Predictions of a model fitted to DFT for real and hypothetical materials.

* crystalline MoC on amorphous Al2O3: ML-r2SCAN (remark: a learned potential made the glass) unrelaxed work of adhesion 1.1 J/m2
* cubic Cs$_{3}$CuPdKrF$_{9}$ in Fm$\bar{3}$m, #225: ML-r2SCAN m$_{e}$* 3 mₑ
* a-Ga–Si–As–Te (61 at.% Ga, 14 at.% Si, 12 at.% As and 13 at.% Te): ML-r2SCAN+D3 (remark: a learned potential made the glass) E$_{form}$ -0.3 eV per atom
* Cs2AgGdBr6 in C2: ML-HSE06 predicted energy band gap 4.5 eV
* monoclinic MnAs$_{2}$Se$_{4}$ in C2/m, #12: ML-r2SCAN electronic dielectric permittivity ε$_{el}$ (r2SCAN meta-GGA) 13
* Al0.125Ga0.875As0.5625P0.4375/In0.25Al0.5Ga0.25P on Ge(110): ML-HSE06 + spin-orbit coupling (remark: this method failed a lab check) ΔE$_{c}$ (In$_{0.25}$Al$_{0.5}$Ga$_{0.25}$P relative to Al$_{0.125}$Ga$_{0.875}$As$_{0.5625}$P$_{0.4375}$) -0.1 eV
* MoSi$_{2}$(110)/WS$_{2}$ monolayer junction: ML-r2SCAN+rVV10 with HSE06 band edges (remark: this method failed a lab check) electron injection barrier 0.5 eV
* orthorhombic MgCo$_{2}$GaN in Cmcm, #63: ML-HSE06 predicted energy band gap 0.0 eV